{"formula": "C7H12Cl2O", "sg": "P-1, No. 2", "xc": "ML-r²SCAN+rVV10", "CBM effective mass [m_0]": 5.3}
{"formula": "In0.1875Ga0.8125As0.25Sb0.75/In0.1875Al0.6875Ga0.125P on In0.1875Al0.125Ga0.6875As(110)", "xc": "ML-HSE06 + spin-orbit coupling", "remark": "this method failed a lab check", "valence band lineup (In0.1875Ga0.8125As0.25Sb0.75 measured from In0.1875Al0.6875Ga0.125P) [eV]": 1.63}
{"formula": "O20 P3 Ta1 V4", "sg": "Pm, No. 6", "xc": "ML-r2SCAN", "high-frequency dielectric constant ε∞ (r2SCAN)": 4.25}
{"formula": "S3 Sc2", "sg": "C2/m, No. 12", "case": "N-for-S substitution", "xc": "ML-DD-RSH-CAM", "remark": "further charges may be stable", "(0/−) thermodynamic transition level above the valence band edge [eV]": 0.38}
{"formula": "B3 Ge3 O20 Sc3 Y4", "sg": "C2, No. 5", "xc": "ML-r²SCAN+U", "incompressibility [GPa]": 156}
{"formula": "In0.125Al0.8125Ga0.0625As/Zn0.5625Cd0.4375S on ZnSe(110)", "xc": "ML-HSE06 + spin-orbit coupling", "remark": "this method failed a lab check", "conduction band lineup (Zn0.5625Cd0.4375S measured from In0.125Al0.8125Ga0.0625As) [eV]": -0.48}
{"formula": "LuPd(111) (Pm-3m)/GdAlO3(110) (Pnma), fit 2", "xc": "ML-r²SCAN+rVV10 with HSE06 band edges", "remark": "this method failed a lab check; 4f levels left out", "Ec − EF at the interface [eV]": 2.45}
{"formula": "amorphous Ge77Mg23 oxide", "xc": "ML-r2SCAN", "remark": "a learned potential made the glass", "static relative permittivity εr": 7.8}
{"formula": "Na2Sc2PaTe6", "sg": "C2/m", "xc": "ML-r2SCAN", "mh [m_0]": 20.1}
{"formula": "Br5 Fr2 Sc1(112) surface", "sg": "P4/mmm, No. 123", "xc": "ML-r²SCAN+rVV10", "E_surf [J m⁻²]": 0.20}
{"formula": "non-crystalline (Nb2O5)0.361(HfO2)0.496(Ta2O5)0.143", "xc": "ML-r2SCAN", "remark": "a learned potential made the glass", "static relative permittivity εr": 19.6}
{"formula": "MgSrO2", "sg": "I-42d", "case": "temperature: 300", "xc": "ML-r2SCAN", "average lattice thermal conductivity κL at 300 K without isotope scattering (Boltzmann transport equation, r2SCAN) [W/mK]": 5.4}
{"formula": "Br1 F6 Rb3 Re1", "sg": "P4/mbm, No. 127", "xc": "ML-HSE06", "ion-clamped dielectric constant": 2.26}
{"formula": "S3 Sn13 Te10", "sg": "R3, No. 146", "case": "Sn-on-Te antisite defect, at the chemical potential limit most favorable to the defect", "xc": "ML-r²SCAN+rVV10 with HSE06 band edges", "remark": "further charges may be stable", "defect formation energy with EF halfway between the VBM and CBM [eV]": 1.05}
{"formula": "Ac2 Mg1 S6 Th1(001) surface", "sg": "P2_1/c, No. 14", "xc": "ML-r²SCAN+rVV10", "ionisation energy [eV]": 5.42}
{"formula": "B6O", "sg": "R-3m", "case": "B vacancy", "xc": "ML-HSE06", "remark": "further charges may be stable", "(+/0) thermodynamic transition level above the valence band edge [eV]": 0.36}
{"formula": "In1 Li3 O8 Ta2", "sg": "C2/m, No. 12", "xc": "ML-r2SCAN", "CBM effective mass [m_0]": 1.34}
{"formula": "Rh(001) on LaGaO3(010) (orthorhombic perovskite structure)", "xc": "ML-r²SCAN+rVV10 with HSE06 band edges", "Ec − EF at the interface [eV]": 3.01}
{"formula": "C20H44Li2Sn4", "sg": "P-1, No. 2", "xc": "ML-r²SCAN+rVV10", "predicted band gap [eV]": 3.08}
{"formula": "full-Heusler ScPd2Pb(111) surface", "xc": "ML-r2SCAN", "work function [eV]": 4.50}
{"formula": "monolayer antimonene on Ta(111)", "xc": "ML-r²SCAN+rVV10 with HSE06 band edges", "remark": "this method failed a lab check", "Ec − EF at the interface [eV]": 1.21}
{"formula": "Bi1 S2(001) surface", "sg": "C2/m, No. 12", "case": "from the bulk band edges", "xc": "ML-r²SCAN+rVV10", "ionisation energy [eV]": 5.13}
{"formula": "interface of PbTi0.75Hf0.25O3 with Na0.5K0.5TaO3 grown on Ba0.5Pb0.5TiO3(001)", "xc": "an ML model of a dielectric-dependent hybrid + spin-orbit coupling", "remark": "this method failed a lab check", "conduction band lineup (K0.5Na0.5TaO3 measured from PbHf0.25Ti0.75O3) [eV]": 0.32}
{"formula": "amorphous SiO2/HfO2 interface modified by an oxide layer of 75 at.% Sr and 25 at.% Ta on a cation basis", "xc": "ML-r2SCAN", "remark": "a learned potential made the glass; this method failed a lab check; the HfO2 is largely crystalline", "threshold-voltage change (ΔVTH) [V]": -0.932}